Surrogate-model predictions

surrogate r²SCAN+rVV10 predicts that P-3m1 Co2AlSi2(0001) on Pnma SrZnO2(001) (remark: this method failed a lab check: work of separation) has an ideal work of separation (W_sep) of 1.8 J/m^2.